According to ML-r2SCAN, amorphous La95Sr5 oxide (remark: a learned potential made the glass) has a predicted band gap including tail states of 3.58 eV. At the ML-r2SCAN level, a-SiMgO$_{x}$N$_{y}$ (Si:Mg = 81:19, O:N = 84:16) (remark: a learned potential made the glass) shows a predicted band gap including tail states of 3.81 eV. At the ML-HSE06 level, a-Ge$_{14}$S$_{14}$Si$_{9}$Te$_{63}$ (remark: a learned potential made the glass) shows a predicted electronic gap not counting tail states of 1.50 eV. According to ML-r²SCAN+D3, a-Ga$_{6}$S$_{66}$Si$_{28}$ (remark: a learned potential made the glass) has a predicted electronic gap not counting tail states of 2.81 eV. According to ML-HSE06, amorphous Ta45Si24La16Sc15 oxide (remark: a learned potential made the glass) has a predicted band gap including tail states of 5.08 eV. At the ML-r2SCAN level, amorphous Si67Al19Sc14 oxide (remark: a learned potential made the glass) shows a predicted band gap including tail states of 4.41 eV. According to ML-HSE06, a-SiTaYO$_{x}$N$_{y}$ (Si:Ta:Y = 57:23:20, O:N = 78:22) (remark: a learned potential made the glass) has a predicted band gap including tail states of 3.96 eV. At the ML-r²SCAN+D3 level, a-Ge$_{25}$Si$_{26}$Te$_{49}$ (remark: a learned potential made the glass) shows a predicted electronic gap not counting tail states of 1.15 eV. According to ML-r2SCAN, a-SiSrTaO$_{x}$N$_{y}$ (Si:Sr:Ta = 46:39:15, O:N = 77:23) (remark: a learned potential made the glass) has a predicted band gap including tail states of 3.14 eV. According to ML-r²SCAN+D3, a-As$_{29}$Ge$_{22}$S$_{44}$Se$_{5}$ (remark: a learned potential made the glass) has a predicted electronic gap not counting tail states of 1.84 eV. According to ML-HSE06, a-As$_{57}$Se$_{12}$Te$_{31}$ (remark: a learned potential made the glass) has a predicted electronic gap not counting tail states of 1.52 eV. According to ML-HSE06, amorphous Ge56Si9Te15Se20 (remark: a learned potential made the glass) has a predicted electronic gap not counting tail states of 1.50 eV.